Machine-learning estimates, not calculations

{"formula": "baddeleyite-type HfO2", "case": "Sn-N pair (Sn_{Hf}–N_{i})", "xc": "ML-estimated HSE06", "complex binding energy ((Sn_{Hf}–N_{i})′′′′′ formed from Sn_{Hf}′′ + N_{i}′′′, positive = bound) [eV]": -0.76}
{"formula": "theta-Al2O3", "sg": "C2/m", "case": "Mg on Al's site next to Na on Al's site", "xc": "estimated HSE06", "complex binding energy (E_F at the VBM, positive = bound) [eV]": 0.63}